Estimated by a model fitted to DFT

[estimated HSE06] CuAu-I ordered InGaAs2 in P-4m2, Si substituting for Ga beside N on the As site, an ordered alloy: binding energy with pair and constituents neutral = -0.03 eV